Estimates for ideal, clean interfaces

Compound, Functional, Separation work [J/m2]
Hf5Si3(0001) covered by Pd(110), ML-r2SCAN+rVV10, 5.8